{"formula": "Cd4TeSeS2", "sg": "I-4", "case": "(101) surface", "xc": "ML-r2SCAN+rVV10", "surface energy [J/m2]": 0.53}
{"formula": "ZnCu₂SiTeSe₃", "sg": "P1", "case": "(010) face", "xc": "ML-r2SCAN", "surface energy [J/m2]": 0.39}
{"formula": "InBi₂AgSe₅", "sg": "Cmc2₁", "case": "(131) face", "xc": "ML-r2SCAN+rVV10", "surface energy [J/m2]": 0.49}
{"formula": "IrSr₂P", "sg": "P6₃/mmc", "case": "(101̄0) face", "xc": "ML-r2SCAN", "surface energy [J/m2]": 0.62}
{"formula": "Ga₂BeO₄", "sg": "R3m", "case": "(011̄5) face", "xc": "ML-PBEsol", "surface energy [J/m2]": 1.40}
{"formula": "Ge₂ZnO₂Cl₂", "sg": "C2/m", "case": "(201̄) face", "xc": "ML-r2SCAN+rVV10", "surface energy [J/m2]": 0.24}
{"formula": "HfAlF₇", "sg": "P2₁/c", "case": "(010) face", "xc": "ML-r2SCAN", "surface energy [J/m2]": 0.71}
{"formula": "Al₇Cu₁₆Sc₆", "sg": "Fm3̄m", "case": "(110) face", "xc": "ML-r2SCAN", "surface energy [J/m2]": 1.68}
{"formula": "Cr3PdN", "sg": "Cmcm", "case": "(110) surface", "xc": "ML-r2SCAN", "surface energy [J/m2]": 2.00}
{"formula": "AgAuZr₆", "sg": "Pm3̄", "case": "(312) face", "xc": "ML-r2SCAN", "surface energy [J/m2]": 1.84}
{"formula": "Bi₈SiF₆", "sg": "C2/c", "case": "(101) face", "xc": "ML-r2SCAN+rVV10", "surface energy [J/m2]": 0.26}
{"formula": "La₂Zr₂GeO₁₂B₂", "sg": "P1̄", "case": "(001) face", "xc": "ML-r2SCAN", "surface energy [J/m2]": 0.89}
{"formula": "Sn₂UNa₃S₆", "sg": "C2/m", "case": "(112̄) face", "xc": "ML-r2SCAN", "surface energy [J/m2]": 0.29}
{"formula": "BeMgSiC₂", "sg": "P3m1", "case": "(0001) face", "xc": "ML-r2SCAN", "surface energy [J/m2]": 1.52}
{"formula": "Ni₂₅Lu₃", "sg": "P3m1", "case": "(112̄0) face", "xc": "ML-r2SCAN", "surface energy [J/m2]": 2.18}
{"formula": "CdAg₂SiTe₃Po", "sg": "Cm", "case": "(221) face", "xc": "ML-r2SCAN", "surface energy [J/m2]": 0.28}
{"formula": "In₂Sr₃Si₄", "sg": "C2/m", "case": "(311̄) face", "xc": "ML-r2SCAN", "surface energy [J/m2]": 0.63}
{"formula": "CoIr₅Ti₂B₂", "sg": "P4/mbm", "case": "(101) face", "xc": "ML-r2SCAN", "surface energy [J/m2]": 2.70}
{"formula": "Bi₂Ga₁₄La₃", "sg": "I4/mmm", "case": "(001) face", "xc": "ML-r2SCAN", "surface energy [J/m2]": 0.24}
{"formula": "Bi₄ScSb₃Cl₂₄", "sg": "P4/mcc", "case": "(112) face", "xc": "ML-r2SCAN+rVV10", "surface energy [J/m2]": 0.18}
{"formula": "Nb₄Ta₄Pt", "sg": "I4/mmm", "case": "(101) face", "xc": "ML-r2SCAN", "surface energy [J/m2]": 2.70}
{"formula": "MgRh3Si2", "sg": "Imma", "case": "(010) surface", "xc": "ML-r2SCAN", "surface energy [J/m2]": 1.74}
{"formula": "Ni3Ir", "sg": "P63/mmc", "case": "(10-10) surface", "xc": "ML-r2SCAN", "surface energy [J/m2]": 2.15}
{"formula": "LaAg₂Se₇F₂₄", "sg": "R3m", "case": "(213̄1) face", "xc": "ML-r2SCAN+rVV10", "surface energy [J/m2]": 0.23}